Approximate values from a learned model for known or invented materials (not first-principles results)

N$_2$O$_{11}$Pb$_2$Ti$_6$ [No. 75] by ML-DFT-r2SCAN => hole mass 2.73 m_0
DyRa3Sb3 [Cc, no. 9] by ML-r2SCAN+rVV10 => hole mass 0.74 m_0
C4H14F6N8S2Si [P-1] by ML-r2SCAN+rVV10 => hole mass 8.3 m_0
F$_{16}$O$_{12}$Pb$_4$SSe$_3$ [No. 6] by ML-DFT-r2SCAN => hole mass 5.4 m_0
O$_9$RaSi$_3$Sn [No. 188] by ML-DFT-r2SCAN => hole mass 3.00 m_0
DyMg2Cr3S8 [R-3m] by ML-DFT-r2SCAN => hole mass 2.89 m_0
Al$_2$Na$_{10}$Se$_8$Si$_2$Te [No. 143] by ML-DFT-r2SCAN => hole mass 2.81 m_0
Ga$_4$MnSe$_8$Zn [No. 5] by ML-r2SCAN+rVV10 => hole mass 1.79 m_0
CaH$_4$O$_4$P$_2$ [No. 25] by ML-r2SCAN+rVV10 => hole mass 2.52 m_0
C14H13N3 [P-1] by ML-r2SCAN+rVV10 => hole mass 7.5 m_0
Ge2N3H [Cmc21] by ML-DFT-r2SCAN => hole mass 2.08 m_0
Fr$_4$O$_4$Rh [No. 12] by ML-r2SCAN+rVV10 => hole mass 16.2 m_0
C$_4$CdN$_8$Zn$_3$ [No. 5] by ML-r2SCAN+rVV10 => hole mass 2.06 m_0
Ba$_4$Ni$_3$O$_{24}$P$_6$Ra$_2$ [No. 160] by ML-r2SCAN+U => hole mass 12.5 m_0
CsGeLuSe$_3$ [No. 11] by ML-r2SCAN+rVV10 => hole mass 0.93 m_0
CsF$_5$LiTl [No. 15] by ML-DFT-r2SCAN => hole mass 8.1 m_0
CaIn2Te4 [P4/nbm] by ML-r2SCAN+rVV10 => hole mass 0.58 m_0
Ra4BH2SI2F11 [P4mm] by ML-r2SCAN+rVV10 => hole mass 2.07 m_0
F$_9$PbRb$_3$Sr$_2$ [No. 14] by ML-DFT-r2SCAN => hole mass 7.0 m_0
Ag$_2$Cl$_6$KSc [No. 146] by ML-r2SCAN+rVV10 => hole mass 3.5 m_0
Lu$_5$O$_{24}$Y$_{11}$ [No. 1] by ML-DFT-r2SCAN => hole mass 6.4 m_0
Na2TiGeO5 [P4/nmm] by ML-DFT-r2SCAN => hole mass 2.13 m_0
Zr2OSe3 [P-3m1] by ML-r2SCAN+rVV10 => hole mass 0.60 m_0
Dy$_2$O$_3$ [No. 166] by ML-DFT-r2SCAN => hole mass 1.44 m_0
LaO$_3$Rb$_3$ [No. 74] by ML-r2SCAN+rVV10 => hole mass 2.68 m_0
Ca$_3$Mn$_2$O$_9$Ti [No. 1] by ML-r2SCAN+U => hole mass 3.21 m_0
Ba6La3Sc2Bi3O21 [P312] by ML-DFT-r2SCAN => hole mass 3.14 m_0
Cs2RbAg4Pd2Cl15 [P312] by ML-r2SCAN+rVV10 => hole mass 3.4 m_0
HfAs4Se6S3 [P21/m] by ML-r2SCAN+rVV10 => hole mass 0.93 m_0
NiO$_4$SnZn [No. 74] by ML-r2SCAN+U => hole mass 2.23 m_0
Ba2SrMgZn2O6 [Cmcm] by ML-DFT-r2SCAN => hole mass 2.01 m_0
Cs2KTlO3 [C2/m] by ML-r2SCAN+rVV10 => hole mass 7.2 m_0